Q: What does ML-r²SCAN give for NbO5Sb (space group P4/n, No. 85)?
A: The mean lattice thermal conductivity with one isotope of each element at 300 K by the Boltzmann equation in r2SCAN is 8 W/(m K).

Task: estimate the ML-r²SCAN result for Be8Ge2TeSe8S (space group P-1, No. 2) (temperature: 300).
Answer: mean lattice thermal conductivity with one isotope of each element at 300 K by the Boltzmann equation in r2SCAN 14 W/(m K)

Task: estimate the ML-r²SCAN result for Mg2HgS3 (space group P31) (temperature: 300).
Answer: mean lattice thermal conductivity with one isotope of each element at 300 K by the Boltzmann equation in r2SCAN 2.0 W/(m K)

Task: estimate the ML-r²SCAN result for Zr2Sr3O7 (space group I4/mmm, No. 139).
Answer: mean lattice thermal conductivity with one isotope of each element at 300 K by the Boltzmann equation in r2SCAN 2.3 W/(m K)

Task: estimate the ML-r²SCAN result for InZn14CuS16 (space group I-42m, No. 121) (temperature: 300).
Answer: mean lattice thermal conductivity with one isotope of each element at 300 K by the Boltzmann equation in r2SCAN 16 W/(m K)

Task: estimate the ML-r²SCAN result for CdS2 (space group Pa-3, No. 205) (at 300 K).
Answer: isotopically pure lattice thermal conductivity 3.0 W/(m K)

Q: What does ML-r²SCAN give for Sn2CdSrS4 (space group Imm2, No. 44)?
A: The mean lattice thermal conductivity with one isotope of each element at 300 K by the Boltzmann equation in r2SCAN is 1.0 W/(m K).

Q: What does ML-r2SCAN+rVV10 give for MgK2Te2S3 (space group Ibam, No. 72) (at 300 K)?
A: The isotopically pure lattice thermal conductivity is 0.7 W/(m K).

Task: estimate the ML-r²SCAN result for Sr2HgO3 (space group C2, No. 5).
Answer: mean lattice thermal conductivity with one isotope of each element at 300 K by the Boltzmann equation in r2SCAN 3 W/(m K)

Task: estimate the ML-r²SCAN result for Ba2OSe (space group Pmmn).
Answer: mean lattice thermal conductivity with one isotope of each element at 300 K by the Boltzmann equation in r2SCAN 2.1 W/(m K)

Q: What does ML-r2SCAN+U give for BaMgAlF7 (space group C2/c) (at 300 K)?
A: The isotopically pure lattice thermal conductivity is 2.0 W/(m K).

Q: What does ML-r²SCAN give for In2Co2BaO7 (space group P4_2/mnm, No. 136)?
A: The mean lattice thermal conductivity with one isotope of each element at 300 K by the Boltzmann equation in r2SCAN is 4 W/(m K).

Task: estimate the ML-r2SCAN+U result for GeS2 (space group P42/mnm) (at 300 K).
Answer: isotopically pure lattice thermal conductivity 9 W/(m K)

Task: estimate the ML-r²SCAN result for SnSrDyNiO6 (space group P213) (temperature: 300).
Answer: mean lattice thermal conductivity with one isotope of each element at 300 K by the Boltzmann equation in r2SCAN 2.7 W/(m K)

Task: estimate the ML-r²SCAN result for YScN2 (space group R-3m) (at 300 K).
Answer: isotopically pure lattice thermal conductivity 15 W/(m K)

Q: What does ML-r2SCAN+rVV10 give for MgCo2S4 (space group Fd-3m)?
A: The mean lattice thermal conductivity with one isotope of each element at 300 K by the Boltzmann equation in r2SCAN is 24 W/(m K).